Properties predicted by machine learning for possibly hypothetical materials (not simulated directly)

Q: What does ML-RPBE give for a (10-10) slab of hexagonal Fe3Ga (space group P63/mmc)?
A: The ΔE_OH* (RPBE) is -0.15 eV.

Task: estimate the ML model of the study of adsorption in HSE06 (starting from r²SCAN's structures) result for the (0001) surface of RuIr3Ge12 (space group P-6m2).
Answer: C adsorption energy (HSE06) 3.89 eV

Task: estimate the ML-DFT-r2SCAN result for a (10-10) slab of hexagonal LaPd3 (space group P63/mmc).
Answer: E_ads(F) from r2SCAN -1.88 eV

Q: What does an ML model of the study of adsorption in HSE06+D4 (starting from r²SCAN+rVV10's structures) give for a (112) slab of tetragonal YRu2Ge2 (space group I4/mmm)?
A: The HSE06-D4 E_ad of O is -0.48 eV.

Task: estimate the ML-DFT-r2SCAN result for a (0001) slab of trigonal Ti3TeSe5 (space group P3m1).
Answer: E_ads(H) from r2SCAN 0.48 eV

Task: estimate the ML-RPBE result for the (101) surface of Y4Bi2N (space group I4/mmm).
Answer: E_ads(H) from RPBE -0.94 eV

Q: What does an ML model of the study of adsorption in HSE06 (starting from r²SCAN+rVV10's structures) give for a (210) slab of tetragonal VOsBe2 (space group I4/mmm)?
A: The H adsorption energy (HSE06) is -1.02 eV.

Task: estimate the ML model of the study of adsorption in HSE06 (starting from r²SCAN's structures) result for a (10-12) slab of trigonal Sc2HfN3 (space group P-3m1).
Answer: adsorption energy E_ads of CO calculated with the HSE06 hybrid functional -0.83 eV

Task: estimate the ML-RPBE result for a (010) slab of triclinic LiZnSi4BO11 (space group P-1).
Answer: E_ads(O) from RPBE 3.08 eV

Task: estimate the ML model of the study of adsorption in HSE06+D4 (starting from r²SCAN's structures) result for a (201) slab of tetragonal La2InPd2 (space group P4/mbm).
Answer: HSE06-D4 E_ad of N -0.82 eV

Q: What does an ML model of the study of adsorption in HSE06+D4 (starting from r²SCAN's structures) give for a (11-20) slab of hexagonal Mo2GeAs (space group P-6m2)?
A: The HSE06-D4 E_ad of H is -0.90 eV.

Task: estimate the ML-DFT-r2SCAN result for a (110) slab of tetragonal Ba2ThO (space group P4/mmm).
Answer: E_ads(H) from r2SCAN -0.80 eV

Task: estimate the ML-RPBE result for the (0001) surface of K2Pb(BO3)2 (space group R-3).
Answer: ΔE_CH3* (RPBE) 1.20 eV

Task: estimate the ML-RPBE result for the (10-13) surface of RbAl3SnAs4 (space group P3m1).
Answer: E_ads(H) from RPBE 0.07 eV

Q: What does an ML model of the study of adsorption in HSE06 (starting from r²SCAN+rVV10's structures) give for a (001) slab of monoclinic Na2PdPtIn (space group C2/m)?
A: The adsorption energy E_ads of CO calculated with the HSE06 hybrid functional is -1.27 eV.

Task: estimate the ML-DFT-r2SCAN result for a (10-14) slab of rhombohedral YO4Pd8 (space group R-3m).
Answer: E_ads(H) from r2SCAN -0.78 eV

Task: estimate the ML-RPBE result for a (11-20) slab of rhombohedral W4P3Te2 (space group R3m).
Answer: E_ads(O) from RPBE -1.00 eV

Task: estimate the ML model of the study of adsorption in HSE06 (starting from r²SCAN's structures) result for a (0001) slab of trigonal Ag2Ti4O9 (space group P-3c1).
Answer: adsorption energy E_ads of OH calculated with the HSE06 hybrid functional 1.97 eV

Q: What does ML-RPBE give for a (103) slab of tetragonal MnNi2Rh (space group I-4m2)?
A: The E_ads(S) from RPBE is -2.01 eV.

Task: estimate the ML model of the study of adsorption in HSE06+D4 (starting from r²SCAN+rVV10's structures) result for a (001) slab of monoclinic TlAg3S2 (space group C2/m).
Answer: energy of adsorption of CO from the D4-corrected HSE06 hybrid functional -0.19 eV

Q: What does an ML model of the study of adsorption in HSE06 (starting from r²SCAN+rVV10's structures) give for a (1-10) slab of triclinic Tb3Nb8GaGe7P11 (space group P1)?
A: The O adsorption energy (HSE06) is -0.83 eV.

Q: What does an ML model of the study of adsorption in HSE06+D4 (starting from r²SCAN's structures) give for the (10-17) surface of AgGeAsS (space group R3m)?
A: The HSE06-D4 E_ad of S is -0.16 eV.

Q: What does an ML model of the study of adsorption in HSE06+D4 (starting from r²SCAN's structures) give for the (112) surface of Sr3ThPd9Pt12 (space group Cmmm)?
A: The HSE06-D4 E_ad of H is -0.96 eV.

Q: What does ML-BEEF-vdW, on RPBE's structures give for a (100) slab of monoclinic Rh2Bi3Sb (space group P21)?
A: The ΔE_CO* (BEEF-vdW) is -1.21 eV.